## BaCaGa2 (Pnma), Ga and Ca on each other's sites, charge: 0
ML-r²SCAN results
formation energy of a close antisite pair: 1.82 eV

## NbFe2 (No. 191), Fe_Nb–Nb_Fe double antisite, charge: 0
ML-r²SCAN results
formation energy of a close antisite pair: 1.10 eV